Estimates from a network trained on simulations for materials that may not exist (not simulated directly).

Compound, Symmetry, Functional, Result
TaN(110)–ML WSi2N4 interface, -, ML-r2SCAN+rVV10, ideal work of separation (unrelaxed) 1.11 J/m^2
Mg3MoN4, Pnma, ML-HSE, estimated energy gap 3.92 eV